ML estimates for possibly hypothetical materials (not simulated directly)

With ML-RPBE, we obtain for the (100) surface of MgReO3 (Pm-3m) a ΔE_CO* (RPBE) of -1.60 eV. With ML-HSE06 hybrid DFT, we obtain for Ga2HClF4 (Pnma) a predicted VBM–CBM gap of 5.55 eV. With ML-r2SCAN meta-GGA, we obtain for the interface between W3Re and a-Al2O3 (remark: a learned potential made the glass; this method failed a lab check) an effective gate work function φm,eff of 4.09 eV. With ML-r2SCAN+rVV10 with HSE06 band edges, we obtain for a Mo(100) contact on NaF(100), fit 2 (remark: this method failed a lab check) an n-type barrier height of 2.13 eV. Calculations on the (001) surface of ZrAl7Si7Ru2 (No. 115) with ML-r2SCAN meta-GGA yield a surface energy σ of 1.23 J/m2. With ML-r2SCAN+U and HSE06, we obtain for LaRh3O6 (No. 12) an optical permittivity ε_opt of 5.51. With ML-r2SCAN meta-GGA, we obtain for K3MoO3(AsO4) (No. 15) (remark: without LO-TO splitting) a maximum zone-center phonon frequency (no LO-TO splitting) of 951 1/cm. With ML-r2SCAN+rVV10, we obtain for Th3C4Sb (I-42m) a shear modulus of elasticity of 51 GPa. Calculations on Na7Sr3Tl2InI16 (No. 10) with ML-r2SCAN+rVV10 yield an effective mass of holes of 1.97 m₀. Calculations on the interface between Fe(110) and lithium niobate-type LiNbO3(11−20) with ML-r2SCAN+rVV10 (remark: this method failed a lab check) yield an interface separation energy of 1.78 J/m2. With ML-r2SCAN meta-GGA, we obtain for the (100) surface of LiLaPd6Si (No. 129) a surface energy σ of 1.40 J/m2. With ML-r2SCAN+rVV10, we obtain for MnZrSe3 (No. 11) a bulk modulus B of 52 GPa. Calculations on the Cu(Be) alloy at 900 K with ML-r2SCAN meta-GGA yield a ΔG_seg at grain boundaries of -0.39 eV. With ML-r2SCAN meta-GGA, we obtain for NiPt2Ga6 (C2/m) a shear modulus of elasticity of 41.1 GPa. With ML-r2SCAN+rVV10, we obtain for a-Ge–Sb–Te (11 at.% Ge, 38 at.% Sb and 51 at.% Te) (remark: a learned potential made the glass) an E_form of 0.04 eV per atom. Calculations on the NbIr/AlP(001) interface with ML-r2SCAN meta-GGA yield an interfacial energy σ of 0.93 J/m2. Calculations on a neutral vacant Sr site (Va_Sr) in Sr2Zn2Sn3 (No. 63) (Sr-rich) with ML-r2SCAN meta-GGA yield a formation energy E_f of 2.46 eV. With ML-r2SCAN meta-GGA, we obtain for the (21-31) surface of Fe5Ge3 (No. 166) a work function of 4.57 eV. With ML-r2SCAN meta-GGA, we obtain for Cu2GeTeSe2 (No. 44) (remark: without LO-TO splitting) a maximum zone-center phonon frequency (no LO-TO splitting) of 258 1/cm. With ML-r2SCAN+rVV10 with HSE06 band edges, we obtain for Pm-3m BaZrO3(100) on I41/a BaMoO4(001) a band offset VBM(BaZrO3) − VBM(BaMoO4) of 1.78 eV. Calculations on BiGaV2O8 (P-3m1) with ML-r2SCAN meta-GGA yield a shear modulus of elasticity of 34.1 GPa. With ML-r2SCAN+rVV10 with HSE06 band edges, we obtain for the interface between TiN(001) and scheelite-type CaWO4(112) an n-type barrier height of 0.61 eV. Calculations on the interface between Ni(111) and fluorite-type BaF2(111) with ML-r2SCAN+rVV10 with HSE06 band edges yield an n-type barrier height of 3.40 eV. Calculations on the interface of In0.3125Ga0.6875As with MgSe, coherently strained to (001)-oriented GaAs with ML-HSE06 + spin-orbit coupling (remark: this method failed a lab check) yield a band offset CBM(MgSe) − CBM(In0.3125Ga0.6875As) of 0.71 eV. With ML-r2SCAN meta-GGA, we obtain for the (010) surface of SmSbS3 (P21/c) (from the bulk band edges) (remark: 4f levels left out) an ionization energy of 5.69 eV. Calculations on S6Nb7Se21 (No. 148) with ML-r2SCAN meta-GGA yield a plasma energy of 0.94 eV. With ML-r2SCAN meta-GGA, we obtain for amorphous Sb18Ga18Se64 (remark: a learned potential made the glass) a low-frequency dielectric constant of 19.3. Calculations on the (131) surface of CoRhPt2 (No. 65) with ML-r2SCAN meta-GGA yield a work function of 5.18 eV. Calculations on Al diffusion via vacancies in BeAl2GeAs4 (No. 82) (ion charge: 3, path: the easiest) with ML-HSE06 on a learned potential's paths yield a diffusion barrier of 1.88 eV. With ML-r2SCAN meta-GGA, we obtain for the interface between Lu3In and a-HfO2 (remark: a learned potential made the glass) an unrelaxed work of adhesion of 3.72 J/m2. Calculations on K2MgTe3Rh3Au3 (R-3m) with ML-r2SCAN meta-GGA yield a bulk modulus B of 54 GPa. Calculations on PtSb on CdTe(110) with ML-r2SCAN meta-GGA yield an interfacial energy σ of 0.57 J/m2.